Estimates, from a fitted model

Columns: ML-estimated band gap [eV]; ML-estimated volume per atom [Å³]; ML-estimated heat conductivity [W/(m K)]; ML-estimated enthalpy of formation [eV/atom]; ML-estimated Debye temperature θ_D [K]
K3HSe2S8 [C2/c] | 2.4 25.5 0.82 -0.52 185
Ba2SnTe2S2 | 1.5 33.3 0.76 -1.47 170
CaZn2AlN3 (calcium zinc aluminum nitride) | 2.7 11.94 3.86 -0.83 555
rhombohedral K0.8Na0.2PrO2 (potassium sodium praseodymium oxide) [R-3m, no. 166] | 4.7 17.42 2.04 -2.91 351
SnP2S9 | 2.4 25.8 1.60 -0.31 205
RbLu7S11 (rubidium lutetium sulfide) | 2.2 24.8 2.14 -2.23 242
trigonal Rb3ScV2O8 (rubidium scandium vanadium oxide) [P-3m1, no. 164] | 3.5 16.59 1.93 -2.72 346
Ba3.2028Sr4.8042Ge2.043Bi7.949Se24 | 0.75 28.9 0.386 -1.07 188